Machine-learning estimates, not calculations

According to ML-r2SCAN, interstitial Ta diffusion in GaN in P63mc (wurtzite, charge +4) has a migration enthalpy of 1.62 eV. According to surrogate r2SCAN, Ti substituting C and migrating via a C vacancy carrying total charge -1 in SiC in F-43m (3C) has a kinetic barrier to long-range diffusion of 4.68 eV. At the ML-estimated r2SCAN level, migration of interstitial Mo in Sc2O3 in Ia-3 (bixbyite, charge +2) shows a kinetic barrier to long-range diffusion of 2.03 eV. At the surrogate HSE06 level, migration of interstitial Te in LiTaO3 in R3c (rhombohedral, charge +2) shows a migration energy of 1.7 eV.